Approximate values from a learned model (not first-principles results):

Cmc21 Si2N2O(110) on Pnma ZrGe(110) was studied in ML-r2SCAN+rVV10 (remark: this method failed a lab check), where its interfacial work of separation equals 1.99 J m-2.
monoclinic niobium pentoxide (001) on a trirutile magnesium antimonate (101) substrate was studied in ML-r2SCAN+rVV10 (remark: this method failed a lab check), where its interfacial work of separation equals 1.44 J m-2.
Within ML-r2SCAN+rVV10, L12 ThRh3 (100) on an orthorhombic germanium difluoride (011) substrate, coincidence cell 2 (remark: this method failed a lab check) is found to have an interfacial work of separation of 1.79 J m-2.
I4/mcm Zr2Ni(211) on P21/c La2Si2O7(001) was studied in ML-r2SCAN+rVV10 (remark: this method failed a lab check), where its interfacial work of separation equals 1.80 J m-2.
Within ML-r2SCAN+rVV10, cubic trivanadium silicide (100) on a cubic lead titanate (110) substrate (remark: this method failed a lab check) is found to have an interfacial work of separation of 2.69 J m-2.
Within ML-r2SCAN+rVV10, cubic MgAu (100) on a tetragonal Ba2OTe (001) substrate (remark: this method failed a lab check) is found to have an interfacial work of separation of 0.73 J m-2.
chalcopyrite magnesium germanium arsenide (001) on a tetragonal silver gallium sulfide (101) substrate was studied in ML-r2SCAN+rVV10 (remark: this method failed a lab check), where its interfacial work of separation equals 1.09 J m-2.
Fm-3m Rh(111) on P6/mmm NbB2(0001), fit 3 was studied in ML-r2SCAN+rVV10 (remark: this method failed a lab check), where its interfacial work of separation equals 6.03 J m-2.
Within ML-r2SCAN+rVV10, monoclinic bismuth dioxide (100) on an orthorhombic Si2CN4 (100) substrate (remark: this method failed a lab check) is found to have an interfacial work of separation of 0.97 J m-2.
Within ML-r2SCAN+rVV10, cubic barium telluride (100) on a hexagonal Ba4Ta2O9 (0001) substrate (remark: this method failed a lab check) is found to have an interfacial work of separation of 0.45 J m-2.
tin selenide (010) [Cmcm] on a tetragonal MnPd (001) substrate was studied in ML-r2SCAN+rVV10 (remark: this method failed a lab check), where its interfacial work of separation equals 1.64 J m-2.
Within ML-r2SCAN+rVV10, hexagonal manganese arsenide (10-10) on a trigonal tin diselenide (0001) substrate (remark: this method failed a lab check) is found to have an interfacial work of separation of 0.46 J m-2.